crystal	symmetry	case	method	remark	result
rhombohedral Ge5In2Y4	R-3m, No. 166	-	ML-r²SCAN	-	interband ε2 (0.75 eV) 38.9
Y2Ni	Pnma	-	ML-r²SCAN	-	interband ε2 (1.25 eV) 22.5
trigonal Ag5Sr2Zn12	P-3, No. 147	-	ML-r²SCAN	-	states at Fermi level 0.353 per eV per atom
trigonal GaIrLaO6	P-31c, No. 163	-	ML-r²SCAN	-	electron mass (in the ab plane) 2.27 m_e
monoclinic Cd3CoO6Rh	C2/c, No. 15	-	ML-HSE	-	reflectance below the gap 0.181
Pm2Zr3MnRu2Au5	P4/mmm	-	ML-r²SCAN	-	permittivity at 633 nm (ε1) 2.0
rhombohedral AlLaO3	R-3c, No. 167	O vacancy, growth conditions most conducive to defect formation	ML-r²SCAN with HSE06 band edges	further charges may be stable	formation energy with Fermi level at valence band top (charge -1) 6.84 eV
tetragonal As3MnPd4Zn2	P-4m2, No. 115	-	ML-r²SCAN	-	states at the Fermi level 0.369 per eV per atom
monoclinic Ba15Ge4Sr5Te24	C2/m, No. 12	-	ML-r²SCAN+rVV10	-	predicted least direct gap with spin-orbit coupling 1.93 eV
monoclinic K2MnMoO6	P2_1/c, No. 14	-	ML-HSE	-	reflectance below the gap 0.148
Sc2Nb3Si3	P63/mcm	-	ML-r²SCAN	-	hydrostatic bulk modulus 146 GPa
Ti2V4C3Ga3	C2/c	-	ML-r²SCAN	-	lowest plasma frequency 1.76 eV
tetragonal AlSc2Zn	P4/mmm, No. 123	-	ML-r²SCAN	-	bulk over shear modulus 1.62
Ca2PtAlO6	P21/c	-	ML-r²SCAN	-	zero point energy 67.3 meV/atom
monoclinic CaO3PbPd	C2/m, No. 12	-	ML-r²SCAN + SOC	-	valence spin splitting 0.00 meV
hexagonal H3C2SIO	P6_3/mmc, No. 194	-	ML-r²SCAN + SOC	-	conduction spin splitting 0.0 meV
tetragonal Ga3Ge4PdSr2	P-4m2, No. 115	-	ML-r²SCAN	-	interband ε2 (2 eV) 19.9
tetragonal AgMg2Y	P4/mmm, No. 123	-	ML-r²SCAN	-	states at the Fermi level 0.615 per eV per atom
BaCo2C2	P4/mbm	-	ML-r²SCAN	-	permittivity at 633 nm (ε1) 2.5
AgHgVO4	Fdd2	-	ML-r²SCAN shifted to the HSE06 gap	-	birefringence at long wavelengths 0.120
orthorhombic Ba2CuN2Ni2	Cmce, No. 64	-	ML-r²SCAN	-	interband ε2 (1.5 eV) 8.4
monoclinic Cs14S2Sn7Te32	C2/c, No. 15	-	ML-r²SCAN+rVV10	-	predicted least direct gap 1.18 eV
Y2MgZnIn4Pd2	P422	-	ML-r²SCAN	-	unscreened plasma energy of free electrons 4.54 eV
HgVO3Cl	Pnma	-	ML-r²SCAN	-	bulk over shear modulus 2.33
tetragonal Ba2O6SrU	I4/m, No. 87	calculated at 300 K	ML-r²SCAN	-	four phonon percent of heat carrying phonons scattering 22.6
Zr5NiSb2	I4/mcm	-	ML-r²SCAN	-	resistivity times mean free path 20.9 ×10⁻¹⁶ Ω m²
CoAgRuF6	P-31c	-	ML-r²SCAN	-	predicted least direct gap 0.77 eV
Si7IrO16	Immm	-	ML-r²SCAN	-	magnetisation 0.016 T
P42/mnm RuO2(101) on I41/amd TaBO4(110)	-	-	ML-r²SCAN+rVV10	-	interface dipole -1.33 eV
Ge3H15C9SN3	Pmma	-	ML-r²SCAN+rVV10 shifted to the HSE06 gap	-	refractive index at long wavelengths 1.86
InP0.625As0.375/Al0.6875In0.3125As heterojunction, coherently strained to (001)-oriented GaAs	-	-	ML-HSE06 + SOC	-	predicted first layer's gap 0.97 eV
VPt2	Cmcm	-	ML-r²SCAN	-	permittivity at 633 nm (ε1) 12.2